A fitted model's guesses for real and hypothetical materials (not calculations):

a-Si₀.₇₆Hf₀.₂₄O₀.₅₈N₀.₉₄₇ by ML-DFT-r2SCAN (remark: a learned potential made the glass) -> static dielectric constant 10
crystalline AlW/Al₂O₃, with 4.5 interfacial O atoms per nm² by ML-DFT-r2SCAN (remark: a learned potential made the glass; this method failed a lab check) -> effective work function 4.1 eV
amorphous 73.7SiO₂·9.5P₂O₅·14.5MgO·2.2Y₂O₃ by ML-r2SCAN+rVV10 (remark: a learned potential made the glass) -> formation energy -2.9 eV/atom
PdPtSe₂ (P4₂/m), (110) slab by ML-DFT-r2SCAN -> surface energy 0.8 J/m²
Y₃In₃Al₈ (Immm) by ML-DFT-r2SCAN -> formation energy -0.4 eV per atom
LaAl3Ga12Pt11 (Cmmm) by ML-DFT-r2SCAN -> predicted band gap 0.0 eV
amorphous Si95La5 oxynitride with 9% N by ML-DFT-r2SCAN (remark: a learned potential made the glass) -> formation energy -2.7 eV/atom
Cs4PdHg5O2S6 (P21), (100) surface by ML-r2SCAN+rVV10 -> surface energy 0.3 J/m²
CoSi₂ on top of N-terminated diamond(001) by ML-r2SCAN with HSE06 band edges (remark: this method failed a lab check) -> electron barrier 3.2 eV
Bi(N₃)₃ (P1̄), at 300 K by ML-DFT-r2SCAN -> isotopically pure lattice thermal conductivity 1.2 W/(m K)
Mn solute in Ta at 900 K by ML-DFT-r2SCAN -> free energy of segregation to grain boundaries -0.7 eV
MgAl2TiN4 (Pmn21), (100) surface by ML-DFT-r2SCAN -> ionization energy 5.0 eV
PbGeAs₂ (I4̄2d) by ML-HSE06+D3 -> predicted band gap 0.0 eV
Bi₂TeO₆ (P2₁/c), F_Te by ML-r2SCAN with HSE06 band edges (remark: further charges may be stable) -> transition level above valence band (0/-1) 1.9 eV
La₁₇GdO₂₄Cl₆ (P2/m) by ML-DFT-r2SCAN -> electron effective mass 1.3 electron masses
KSn2Sb2 (R-3m) by ML-r2SCAN+rVV10 -> shear modulus 14 GPa